Machine-learning estimates, not calculations

Crystal	Theory	Remark	Work of separation W_sep [J m⁻²]
P4/mmm CuAu(001) on Pn-3m SiC2N4(100)	surrogate r²SCAN+rVV10	this method failed a lab check: work of separation	1.7
cubic LaRu2(110) on a cubic ScNiBi(110) substrate	surrogate r²SCAN+rVV10	this method failed a lab check: work of separation	2.5
tetragonal Pd4Se(001) on a kesterite Cu2ZnSnS4(100) substrate	surrogate r²SCAN+rVV10	this method failed a lab check: work of separation	2.3
Be(0001) on PtCoO2(01−12) (delafossite structure)	surrogate r²SCAN+rVV10	this method has passed no lab check, and failed one on pairs that react	3
rhombohedral NiTiO3(0001) on a hexagonal SrCuAs(0001) substrate	surrogate r²SCAN+rVV10	-	2.1
cubic ZrRh3(111) on a L21 Co2FeAl(100) substrate	surrogate r²SCAN+rVV10	-	4.2
fcc Au(100) on a tetragonal Ba2CaWO6(001) substrate	surrogate r²SCAN+rVV10	this method failed a lab check: work of separation	1
orthorhombic Zr3AlN(001) on a tetragonal Ti3Ge(101) substrate	surrogate r²SCAN+rVV10	-	3.6
cubic SrMg(111) on a cubic ZnSe(110) substrate	surrogate r²SCAN+rVV10	this method failed a lab check: work of separation	1.2
MoB2(10−14) covered by Fe(110)	surrogate r²SCAN+rVV10	this method has passed no lab check, and failed one on pairs that react	4.5
P21/c MoO2(10-1) on P21 Te2O5(001)	surrogate r²SCAN+rVV10	this method failed a lab check: work of separation	1.5
Fm-3m Cu(100) on I41/amd HfSiO4(101)	surrogate r²SCAN+rVV10	this method failed a lab check: work of separation	1.2
trigonal Sb2Te(0001) on a cubic Nb3Ge(111) substrate	surrogate r²SCAN+rVV10	-	2.5
rhombohedral Pd20Te7(11-20) on a monoclinic BiVO4(010) substrate	surrogate r²SCAN+rVV10	this method failed a lab check: work of separation	0.7
orthorhombic Pd3Te2(010) on a cubic TbHg(110) substrate	surrogate r²SCAN+rVV10	-	2.5
cubic PbSe(111) on a hexagonal LaSeF(0001) substrate	surrogate r²SCAN+rVV10	-	1.3
I4/m Ti4O5(001) on Cmcm TaB(010)	surrogate r²SCAN+rVV10	-	3.8
N-terminated tungsten carbide-type TaN(10−12) covered by Sc(0001)	surrogate r²SCAN+rVV10	this method has passed no lab check, and failed one on pairs that react	4.2
D03 Fe3Al(100) on a rhombohedral Ba3As2O8(0001) substrate	surrogate r²SCAN+rVV10	this method failed a lab check: work of separation	0.6
Fd-3m ZnAl2O4(110) on P21/c Ca3WO6(010)	surrogate r²SCAN+rVV10	-	1.9
Cm AlGa3N4(010) [wurtzite (11-20)] on Pbcm TlF(100)	surrogate r²SCAN+rVV10	-	0.6
tetragonal FeNi(100) on an orthorhombic BaAg2(011) substrate	surrogate r²SCAN+rVV10	-	2.1
cubic Laves phase YNi2(111) on a hexagonal Zr(0001) substrate	surrogate r²SCAN+rVV10	-	3.3
tetragonal TiSb2(101) on a tetragonal La2O2Te(103) substrate	surrogate r²SCAN+rVV10	this method failed a lab check: work of separation	0.8